{"formula": "AlAsP (P fraction 0.375)/InGaSb (In fraction 0.125) grown on AlSb(001)", "xc": "ML-HSE06 + SOC", "remark": "this method failed a lab check", "electron barrier from AlAs₀.₆₂₅P₀.₃₇₅ into In₀.₁₂₅Ga₀.₈₇₅Sb [eV]": 0.3}
{"formula": "amorphous Nb₂₀.₄Hf₉.₆O₇₀.₁", "xc": "ML-r2SCAN+rVV10", "remark": "a learned potential made the glass", "density [g/cm³]": 5.6}
{"formula": "CaFe2O4-type SrY₂O₄(001) with a tetragonal NbPd₃(112) overlayer", "xc": "ML-r2SCAN+rVV10 with HSE06 band edges", "remark": "this method failed a lab check", "n-type SBH [eV]": 1.7}
{"formula": "copper scandium zirconium sulfide CuScZrS₄", "sg": "Imma", "xc": "ML-r²SCAN", "ion-clamped dielectric constant (r²SCAN)": 10}